Approximate values: calculated results with some random noise added.

For a system consisting of the Ru (21$\bar{3}$0) GB with V_Ru (tight site), the approximate r2SCAN segregation energy per defect is -3.14 eV.
Applied to a Σ13(134) grain boundary in Ir with C in hole 3 and F for its roomy atom and N for its tight atom, approximate r²SCAN (Ansatz, on a learned potential's structure, grain ang: 11.5, mesh ang: 24, relaxed ang: 8.5) gives the segregation energy per defect as -1.1 eV.
The segregation energy per defect for the Ir Σ5(310) GB with B_i (site 1) + C_i (site 2), according to approximate r²SCAN (Ansatz, relaxing), is -1.4 eV.
The approximate r2SCAN segregation energy per defect for a (10-14) grain boundary in Ru, second form, with C in hole 2 and its roomy atom taken out is about -1.49 eV.
Approximate r2SCAN | a (10$\bar{1}$4) ruthenium grain boundary doped with O interstitially in void 2 and substitutionally on the loosely packed Ru site | segregation energy per defect | -1.47 eV
The segregation energy per defect that approximate r²SCAN (VASP) assigns to a Σ = 9 (221) grain boundary in Co with solute B in interstitial void 1 is -1.86 eV.
Approximate r2SCAN segregation energy per defect for Ru (10$\bar{1}$5) GB structure 2 with O_i (site 3) + O_Ru (loose site) + O_Ru (tight site): about -2.4 eV.
We consider a Σ5(310) grain boundary in molybdenum with one carbon atom in interstice 2 and another replacing the host atom at the spacious site, in a 2-fold supercell, for which the approximate r²SCAN (Ansatz, relaxing) segregation energy per defect is about -0.43 eV.
